Machine-learning estimates, not calculations

tetragonal TmOI(001) grown on cubic LaAlO3(110) was studied in estimated r2SCAN+rVV10, where its work of separation W_sep equals 0.33 J m-2.
Within estimated r2SCAN+rVV10, cubic V3Si(100) grown on cubic Li3Sb(100) (remark: this method failed a lab check: work of separation) is found to have a work of separation W_sep of 1.71 J m-2.
Within estimated r2SCAN+rVV10, hexagonal Hf(10-10) grown on tetragonal InBi(001) is found to have a work of separation W_sep of 2.05 J m-2.
Within estimated r2SCAN+rVV10, fcc Th(100) grown on tetragonal Ba2ZnN2(110) (remark: this method failed a lab check: work of separation) is found to have a work of separation W_sep of 1.82 J m-2.
tetragonal CrO2(110) grown on monoclinic CuAl(11-2) was studied in estimated r2SCAN+rVV10, where its work of separation W_sep equals 2.41 J m-2.
orthorhombic CaCl2(100) grown on monoclinic BiSe2(10-1) was studied in estimated r2SCAN+rVV10, where its work of separation W_sep equals 0.48 J m-2.
hcp Lu(0001) grown on β-Zr2N2S(0001) was studied in estimated r2SCAN+rVV10 (remark: this method failed a lab check: work of separation), where its work of separation W_sep equals 3.56 J m-2.
α-Li3N(10-10) grown on monoclinic HfSe3(001) was studied in estimated r2SCAN+rVV10, where its work of separation W_sep equals 0.83 J m-2.
Within estimated r2SCAN+rVV10, cubic ScAl3(110) grown on ilmenite-type CaSnO3(01-12) (remark: this method failed a lab check: work of separation) is found to have a work of separation W_sep of 2 J m-2.
Within estimated r2SCAN+rVV10, orthorhombic RuSb2(110) grown on hexagonal WSe2(0001) is found to have a work of separation W_sep of 0.33 J m-2.
Within estimated r2SCAN+rVV10, cubic KBr(100) grown on cubic SnTe(100) is found to have a work of separation W_sep of 0.34 J m-2.
Within estimated r2SCAN+rVV10, tetragonal TiSb2(101) grown on hexagonal InN(10-10) (remark: this method failed a lab check: work of separation) is found to have a work of separation W_sep of 1.79 J m-2.
orthorhombic Nb2C(100) grown on tetragonal Cr5B3(101) was studied in estimated r2SCAN+rVV10, where its work of separation W_sep equals 4.9 J m-2.
Pnma YScO3(001) on F-43m VFeSb(110) was studied in estimated r2SCAN+rVV10, where its work of separation W_sep equals 2.36 J m-2.
Within estimated r2SCAN+rVV10, bcc W(110) grown on α-BaCu2S2(100) (remark: this method failed a lab check: work of separation) is found to have a work of separation W_sep of 2.83 J m-2.
Within estimated r2SCAN+rVV10, skutterudite IrSb3(110) grown on cubic YNiBi(110) is found to have a work of separation W_sep of 2.01 J m-2.